Estimated by a model fitted to DFT

Formula, Symmetry, Case, Theory, Result
4H-silicon carbide, -, sulfur-zinc pair (S(C)–Zn(Si)), ML-HSE06 hybrid DFT, Eb for S(C)^{+2} + Zn(Si)^{-2} ⇌ (S(C)–Zn(Si))^{0} (energy released on pairing) 2.76 eV
α-Al2O3, R-3c, Ba on Al's site next to Cu on Al's site, ML-estimated HSE06 hybrid DFT, Eb for EF at the CBM (energy released on pairing) -0.42 eV